{"formula": "Y4Hf5Nb5B8 (yttrium hafnium niobium boride)", "sg": "P6_3mc", "xc": "ML-r²SCAN", "states at Fermi level [per eV per atom]": 0.500}
{"formula": "Sc-Pd-Sn-Al compound Sc4PdSn2Al", "sg": "F-43m", "xc": "ML-r²SCAN", "states at Fermi level [per eV per atom]": 0.530}